Q: What does ML-r2SCAN give for a neutral N monovacancy in Sc3B3N [Cmcm] (N-rich limit)?
A: The E_f is 4.31 eV.

Task: estimate the ML-r2SCAN+rVV10 result for a neutral Zn monovacancy in HgZnS2 [I-42d] (Zn-rich limit).
Answer: E_f 3.85 eV